Compound  Theory  Remark  Result
amorphous Hf76Lu24 oxynitride with 50% N  ML-r2SCAN with HSE06's shift  a learned potential made the glass; this method failed a lab check  predicted optical band gap Eg from the Tauc plot 3.23 eV
amorphous SiO2/HfO2 stack with an oxide layer whose cations are 50% barium and 50% thallium  ML-r2SCAN  a learned potential made the glass; this method failed a lab check; the HfO2 is largely crystalline  threshold voltage shift -1.284 V